triclinic copper rhenium oxide Cu3Re2O10 (P-1, No. 2), neutral V_{O}, oxygen-rich environment
functional: ML-r2SCAN+U
defect formation enthalpy ΔHf: 2.30 eV

tetragonal Mo8Si15Sb (100) surface (P4mm, No. 99)
functional: an ML model of the study of adsorption in HSE06 (starting from r2SCAN's structures)
ΔE_S* (HSE06): -1.73 eV